Values estimated by a neural network for known or invented materials (not simulated directly).

Formula & Functional & Remark & Mass density (ρ) [g cm⁻³] \\
\hline
amorphous Zr24Se76 & ML-r²SCAN+rVV10 & a learned potential made the glass & 4.80 \\
amorphous Si₀.₇₃Ba₀.₁₄Al₀.₁₃O₁.₇₉₅ & ML-r²SCAN+rVV10 & a learned potential made the glass & 2.86 \\
amorphous S₅₅Sb₁₀Te₇W₂₈ & ML-r²SCAN+rVV10 & a learned potential made the glass & 6.37 \\
amorphous B₃₆Cu₅₁P₁₃ & ML-r²SCAN & a learned potential made the glass & 6.21 \\
amorphous Al₀.₄Si₀.₃Mg₀.₃O₁.₅ & ML-r²SCAN+rVV10 & a learned potential made the glass & 2.84 \\
amorphous Cu37Ta28Te24Al11 & ML-r²SCAN & a learned potential made the glass & 9.51 \\
amorphous In₀.₃₃Mg₀.₃₂W₀.₂₁Sn₀.₁₄O₁.₇₂₅ & ML-r²SCAN+rVV10 & a learned potential made the glass & 6.10 \\
amorphous N55Sc45 oxide & ML-r²SCAN+rVV10 & a learned potential made the glass & 3.61 \\